NaLuS2(10-14)/CdGeAs2(100) interface / ML-r2SCAN+rVV10 / interface dipole: -0.70 eV